# Values estimated by a neural network for real and hypothetical materials (not first-principles results)

Q: What does ML-DFT-PBEsol give for the (010) surface of Sr3Hg2In9 (Immm)?
A: The surface energy γ is 0.59 J m-2.

Q: What does ML-DFT-r2SCAN give for the (120) face of orthorhombic Ca₂Zn (Ibam)?
A: The surface energy γ is 0.59 J m-2.

Q: What does ML-DFT-r2SCAN give for the (132) face of orthorhombic MgRbBiF₆ (Pmmm)?
A: The surface energy γ is 0.39 J m-2.

Q: What does ML-DFT-r2SCAN give for the (10-13) face of hexagonal RbPd (P6₃/mmc)?
A: The surface energy γ is 0.29 J m-2.